Estimates, from a fitted model

For each compound: ML-estimated enthalpy of formation [eV per atom]; ML-estimated Hill shear modulus [GPa]; ML-estimated bulk modulus [gigapascals]; ML-estimated thermal conductivity [W/(m K)]; ML-estimated linear thermal expansion coefficient [10⁻⁶/K]
Cd3Mg3Se2S4, -1.17, 18, 57, 3.42, 4.6
FeSr, 0.18, 10, 22.9, 8.5, 19.7
CoSe0.0712S0.8188 (Fm-3m, no. 225), -0.49, 61, 113, 7.1, 11.5
In5Ir3, -0.24, 53, 142, 11.7, 10.9
Pd2Ge, -0.55, 43, 158, 28.2, 17.0
Ta3Ge4, -0.30, 100, 177, 9.4, 8.9
MnS4Se, -0.36, 17, 27.3, 2.19, 18.5
Ni5Au, -0.01, 69, 181, 95, 13.2